Predictions of a model fitted to DFT (not calculations):

| Crystal | Symmetry | System | Method | Remark | Result |
|---|---|---|---|---|---|
| Zn2OS | P41212 | at 300 K | ML-r2SCAN | - | lattice thermal conductivity κl in the absence of isotopic disorder 11 W/m·K |
| F-43m AlP(100) on P42/ncm AuBr(001) | - | - | ML-r2SCAN+rVV10 with HSE06 band edges | - | barrier height for holes going from AlP to AuBr 0.3 eV |
| Mg3BaGeP4 | Cm | - | ML-HSE06 | - | estimated band gap 0.5 eV |
| Ce3Hf8Ru3Rh2 | Pmmm | - | ML-r2SCAN | - | Drude plasma energy ħΩ_p 2.4 eV |
| AuRh3SnNdSr | P63mc | - | ML-r2SCAN | - | Drude plasma energy ħΩ_p 3.4 eV |
| Sn on InGaP2(001) | - | - | ML-r2SCAN | - | interface energy 0.3 J m⁻² |
| Er3CoGaS7 | P63 | - | ML-r2SCAN | 4f levels left out | estimated band gap 0.6 eV |
| P63mc AlN(11-20) on I-42d AgInS2(101) | - | - | ML-r2SCAN+rVV10 with HSE06 band edges | - | barrier height for holes going from AlN to AgInS2 -1.2 eV |
| lithium indium oxide (LiInO2) | Pna21 | - | ML-r2SCANh | without LO-TO splitting | highest Γ-point phonon frequency 633 cm^-1 |
| CdCr2Te3S | Imm2 | - | ML-r2SCAN | - | E_form -0.6 eV per atom |
| Ir3Ba/Al2O3 gate stack | - | - | ML-r2SCAN | a learned potential made the glass; this method failed a lab check | effective work function 3.4 eV |
| RbHf2Sb4RuO16 | R-3c | - | ML-r2SCAN | - | estimated band gap 0.7 eV |
| Pt(111) on a Co2Si-type Ni2Si(100) substrate | - | - | ML-r2SCAN+rVV10 | this method failed a lab check | interface separation energy 3.9 J m⁻² |
| ordered K0.25Na0.75Si2 | P6/mmm | (0001) facet | ML-r2SCAN | - | surface energy per unit area 0.3 J m⁻² |
| glassy Ta–Si–Y–O–N (16.1 at.% Ta, 13.9 at.% Si, 1.6 at.% Y, 64.3 at.% O and 4.1 at.% N) | - | - | ML-r2SCAN | a learned potential made the glass | E_form -2.8 eV per atom |
| LaNiSn | Pnma | (100) surface | ML-r2SCAN | - | electron work function 2.3 eV |
| FeSbPt2O8 | P21/c | - | ML-r2SCAN+U | - | incompressibility 227 GPa |
| Ru3Ti2Ge | P63/mmc | (0001) facet | ML-r2SCAN | - | surface energy per unit area 2.0 J m⁻² |
| CrV2Si | Amm2 | - | ML-r2SCAN | - | Drude plasma energy ħΩ_p 2.3 eV |
| Cd(0001) on a rutile-type MgF2(100) substrate | - | - | ML-r2SCAN+rVV10 with HSE06 band edges | - | electron barrier height 1.9 eV |
| TcTl2I4Cl2 | C2/m | - | ML-r2SCAN+rVV10 | - | conduction-band effective mass 2.0 mₑ |
| AlxGa1−xAs (x = 0.5625)–In0.75Al0.25As0.9375Sb0.0625 heterointerface on InP(001) | - | - | ML-HSE06 with spin–orbit coupling | this method failed a lab check | barrier height for electrons going from Al0.5625Ga0.4375As to In0.75Al0.25As0.9375Sb0.0625 -0.6 eV |
| glassy Ba–Bi–O (25.2 at.% Ba, 19.8 at.% Bi and 55 at.% O) | - | - | ML-r2SCAN with HSE06's shift | a learned potential made the glass; this method failed a lab check | estimated Tauc optical gap 3.2 eV |
| ScLiTe2 | I41md | - | ML-HSE06+D3 | - | estimated band gap 0.9 eV |